Calculated results with some random noise added

Formula; Space group; Case; Functional; Remark; Result
monoclinic ZrO2; P2_1/c, monoclinic; N_O-Mg_Zr complex; approximate HSE06; -; binding energy Eb (neutral defects, positive means attraction) 2.62 eV
cubic In2O3; -; Zn_In-Al_In complex; approximate HSE06; "the host may rearrange around Al_In–Zn_In(+1); the host may rearrange around Zn_In(+1)"; binding energy Eb (Al_In^{0} + Zn_In^{+} → (Al_In-Zn_In)^{+}, positive means attraction) 0.26 eV
lanthanum aluminum oxide LaAlO3; R-3c, rhombohedral; diffusion of interstitial indium, rhombohedral, q = +3; approximate r2SCAN; The lowest form distorts the whole of the smaller supercell, so paths through it had only the larger one's lighter search; migration energy (Em) for three-dimensional transport 1.51 eV
monoclinic HfO2; P21/c; vacancy of O next to a vacancy of O; approximate HSE06; -; binding energy Eb (neutral defects, positive means attraction) 0.23 eV
strontium titanium oxide SrTiO3; I4/mcm, tetragonal; diffusion of interstitial nitrogen, tetragonal, q = +3; approximate HSE06; -; (0 0 1) in-plane migration barrier 0.67 eV
low quartz (SiO2); -; Ga_Si-C_O complex; approximate HSE06; C_O–Ga_Si can rearrange into a lower defect; (0/−) thermodynamic transition level above the valence band edge 4.54 eV
2H-WSe2; -; N_Se-N_Se complex; approximate HSE06; -; binding energy Eb (N_Se^{0} + N_Se^{0} → (N_Se-N_Se)^{0}, positive means attraction) -0.22 eV
wurtzite ZnO; P6_3mc, hexagonal; Na_Zn-Ag_Zn complex; approximate HSE06; a level of Na_Zn may be missing; binding energy Eb (Ag_Zn^{-} + Na_Zn^{-} → (Ag_Zn-Na_Zn)^{2-}, positive means attraction) -0.37 eV
rutile GeO2; -; H_i-Sb_Ge complex; approximate HSE06; -; binding energy Eb (Sb_Ge^{+} + H_i^{+} → (Sb_Ge-H_i)^{2+}, positive means attraction) -0.9 eV
alpha-Al2O3; R-3c; C on Al's site next to Si on Al's site; approximate HSE06; "C_Al–Si_Al(-2) has rearranged away from the named sites; the host may rearrange around C_Al–Si_Al(-2); C_Al–Si_Al(-3) has rearranged away from the named sites; the host may rearrange around C_Al–Si_Al(-3)"; (2−/3−) thermodynamic transition level below the conduction band edge 1.87 eV
gallium phosphide GaP; F-43m, cubic; diffusion of interstitial tin, zinc-blende, q = 0; approximate r2SCAN; -; migration energy (Em) for three-dimensional transport 1.19 eV
β-Ga2O3; -; H_i-Sn_Ga complex; approximate HSE06; -; binding energy Eb (Sn_Ga^{+} + H_i^{+} → (Sn_Ga-H_i)^{2+}, positive means attraction) -0.46 eV